According to ML-r2SCAN with HSE06 band edges, antisite Al on the Ca sublattice in β-Al2Ca3N4 (optimal growth conditions for forming the defect) (remark: further charges may be stable) has a formation energy with Fermi level in mid gap of 1.85 eV. At the ML-DFT-r2SCAN level, tetragonal RhSrGe(112) surface [P4/nmm] shows an adsorption energy of NH3 by r2SCAN of -0.99 eV. According to ML-DFT-r2SCAN, tetragonal Nb3Al2GaO12(112) surface [I-4] has an ionization energy of 7.69 eV. At the ML-DFT-r2SCAN level, tetragonal ZnMgGeO4 [P4122] (temperature: 300) shows a mean lattice thermal conductivity with one isotope of each element at 300 K by the Boltzmann equation in r2SCAN of 17.0 W/(m K). At the ML-r2SCAN with HSE06 band edges level, Te replacing P in monoclinic lanthanum metaphosphate (LaP3O9) [P21/m] (remark: further charges may be stable) shows a transition level above valence band (+1/0) of 3.80 eV. At the ML-r2SCAN+rVV10 level, tetragonal K2RbOI(111) surface [P4/mmm] shows an ionization energy of 2.36 eV. According to ML-RPBE, the (110) surface of La4CoO8 [C2/c] has an adsorption energy of OH by RPBE of 0.74 eV. At the ML-DFT-HSE06 level, a-Te81Al11Ga8 (remark: a learned potential made the glass) shows an estimated gap without tail states of 1.31 eV. According to ML-DFT-r2SCAN, cubic ordered Cd0.25Zn0.75Te [P-43m] has a mean lattice thermal conductivity with one isotope of each element at 300 K by the Boltzmann equation in r2SCAN of 7.8 W/(m K). According to ML-DFT-r2SCAN, orthorhombic Mo4MnAs2 [Pmma] (remark: without LO-TO splitting) has a top optical phonon of 313 cm-1. At the ML-DFT-HSE06 level, SrAcGaTiO6 [F-43m] shows an estimated band gap of 4.88 eV. At the ML-DFT-r2SCAN level, a-ZnO–HfO2 (63 mol% ZnO, 37 mol% HfO2) (remark: a learned potential made the glass) shows a static dielectric constant of 16.1. According to ML-r2SCAN+rVV10, monoclinic Sc2Mg3Te6 [Cm] (temperature: 300) has a mean lattice thermal conductivity with one isotope of each element at 300 K by the Boltzmann equation in r2SCAN of 1.91 W/(m K). At the ML-DFT-r2SCAN level, rhombohedral In8ZnNi6 [R-3] shows a bulk modulus of 110 GPa. According to ML-r2SCAN with HSE06 band edges, interstitial Ag in orthorhombic AgTmSe2 [P212121] (optimal growth conditions for forming the defect) (remark: further charges may be stable) has a formation energy with Fermi level in mid gap of 0.78 eV. According to ML-HSE06 with spin–orbit coupling, the CdxZn1−xO (x = 0.0625)/Mg0.0625Cd0.125Zn0.8125O heterojunction, coherently strained to (10−10)-oriented ZnO (remark: this method failed a lab check) has a hole barrier from the first layer into the second of 0.03 eV.